## amorphous NbGeC (atomic ratio Nb:Ge:C = 87:7:6)
ML-DFT (r2SCAN) results
remark: a learned potential made the glass
density: 8.06 g/cm³

## δ-Ni₂Si(100) deposited on monoclinic Y₂SiO₅(20-1)
ML-r2SCAN+rVV10 results
remark: this method failed a lab check
work of separation: 1.53 J/m²

## Ba₂Li₃Zn₂Sn₆Pd₅ (No. 8)
ML-DFT (r2SCAN) results
plasma frequency: 4.17 eV

## PdZn₂Al (No. 194)
ML-DFT (r2SCAN) results
formation energy: -0.43 eV/atom

## YAu6Zn6 (Immm), (103) surface
an ML model of the study of adsorption in HSE06+D4 (starting from r2SCAN's structures) results
adsorption energy of O by HSE06+D4: -0.60 eV

## BaGa₂As₂ (No. 10), (10-1) face
ML-r2SCAN+rVV10 results
surface energy: 0.61 J/m2

## Li2Ag4Te3 (P-3m1)
ML-r2SCAN+rVV10 results
formation energy: -0.41 eV/atom

## KCo₂AgHgS₅ (No. 1)
ML-DFT (r2SCAN) results
electron effective mass: 2.49 m_e

## WRu₃ (No. 59)
ML-DFT (r2SCAN) results
estimated band gap: 0.00 eV

## Cr(110) on TiSi(210) (FeB structure)
ML-r2SCAN+rVV10 results
remark: this method failed a lab check
work of separation: 3.67 J/m²

## Ag3AsS4 (P-43n)
ML-DFT (r2SCAN) results
static dielectric constant: 11.8

## amorphous Si60Ti23La17 oxide
ML-r2SCAN+rVV10 results
remark: a learned potential made the glass
density: 3.38 g/cm³